Surrogate-model predictions

According to ML-r2SCAN+rVV10, R$\bar{3}$m NaErS$_{2}$(10$\bar{1}$4) on a F$\bar{4}$3m ZnS(110) substrate has a work of separation of 0.66 J/m2.

According to ML-r2SCAN+rVV10, Pm$\bar{3}$m ThRh$_{3}$(110) on a Fm$\bar{3}$m ThSe(100) substrate has a work of separation of 3.44 J/m2.

According to ML-r2SCAN+rVV10, Im$\bar{3}$m W(110) on a P$\bar{3}$1m PbSb$_{2}$O$_{6}$(11$\bar{2}$0) substrate (remark: this method failed a lab check: work of separation) has a work of separation of 3.39 J/m2.

At the ML-r2SCAN+rVV10 level, P2$_{1}$/m V$_{2}$O$_{5}$(001) on a F$\bar{4}$3m ZnTe(110) substrate shows a work of separation of 0.47 J/m2.

According to ML-r2SCAN+rVV10, P4/mmm FeNi(100) on an I4/mcm Ir$_{3}$Si(001) substrate has a work of separation of 4.58 J/m2.

According to ML-r2SCAN+rVV10, I-42d SiO2(101) on Fddd RuGa2(010) has a work of separation of 2.41 J/m2.

At the ML-r2SCAN+rVV10 level, Fm$\bar{3}$m Pt(110) on a C2/m Y$_{2}$Si$_{2}$O$_{7}$(110) substrate (remark: this method failed a lab check: work of separation) shows a work of separation of 1.4 J/m2.

At the ML-r2SCAN+rVV10 level, Pm$\bar{3}$m YPt$_{3}$(100) on a P6$_{3}$/mmc C(0001) substrate shows a work of separation of 0.67 J/m2.

According to ML-r2SCAN+rVV10, P6/mmm YbSi$_{2}$(10$\bar{1}$1) on a P$\bar{4}$2$_{1}$c Pd$_{4}$Se(110) substrate has a work of separation of 3.66 J/m2.

According to ML-r2SCAN+rVV10, Fm$\bar{3}$m YSb(100) on a P2$_{1}$/c Pd$_{7}$Se$_{2}$(001) substrate has a work of separation of 1.9 J/m2.

At the ML-r2SCAN+rVV10 level, Fm$\bar{3}$m HfN(100) on a Fd$\bar{3}$m Bi$_{2}$Ru$_{2}$O$_{7}$(100) substrate shows a work of separation of 3.27 J/m2.

At the ML-r2SCAN+rVV10 level, Zn(0001) on top of Mo-terminated Mo$_{3}$Si(110) (A15 structure) (remark: this method has passed no lab check, and failed one on pairs that react) shows a work of separation of 3.77 J/m2.

According to ML-r2SCAN+rVV10, P6$_{3}$/mcm Zr$_{5}$Al$_{3}$C(10$\bar{1}$0) on an I4/m Nb$_{5}$Se$_{4}$(110) substrate has a work of separation of 1.91 J/m2.

According to ML-r2SCAN+rVV10, Fm$\bar{3}$m ZrC(100) on a R3m MoS$_{2}$(0001) substrate (remark: this method failed a lab check: work of separation) has a work of separation of 0.59 J/m2.

According to ML-r2SCAN+rVV10, Pnma HfSi(110) on an Im$\bar{3}$m Nb(110) substrate has a work of separation of 3.69 J/m2.

At the ML-r2SCAN+rVV10 level, Pmc2$_{1}$ InGaN$_{2}$(100) [wurtzite (11-20)] on a Cmcm Sr$_{3}$Sn$_{2}$O$_{7}$(100) substrate shows a work of separation of 2.17 J/m2.